compound	space group	method	effective mass of electrons [m_e]
C5H4SrN2O5	P-1	ML-r2SCAN+rVV10	7.5
TcH8As4O16	P-1	ML-r2SCAN+U	8.6
Be10MgC4N2	P-4m2	ML-r2SCAN, without spin-orbit coupling, over all directions	0.45
U3SrBa4O12	C2/m	ML-r2SCAN+U	4.7
BiI3	P-31m	ML-r2SCAN+rVV10	0.57
In2MnS4(TeS3)2	Cc	ML-r2SCAN+rVV10	2.44
ordered In0.2Al0.8Sb	R3m	ML-r2SCAN+rVV10	0.30
In2GeSe4	I222	ML-r2SCAN+rVV10	0.47